Estimates, from a fitted model

ML-estimated energy gap [eV]:
YbIn3S6: 1.35
SiTe₂O₆ (P2₁/c): 4.56
Ba2Ta6Se2O21: 3.75
SmInSb₂Te₆ (P2₁/c): 0.37
Ta₃ClO₇: 3.87
Bi2Mo0.97W0.03O6: 2.53
RbTmSe2: 3.19
CuGaPO: 0.98
Tl₀.₅₆Rb₁.₄₄TeI₆: 1.46
Y₀.₁₂Lu₀.₈₈MnO₃: 1.24
H₀.₀₄Ti₀.₉₆O₂: 3.20
BaSi₃GeO₉: 6.51
In₃As₂.₀₇P₀.₉₃: 0.64
Ca₁.₃Co₀.₇GeO₄: 3.25
CsSmSiTe₄ (P2₁2₁2₁): 1.51
InPSSe₃: 2.47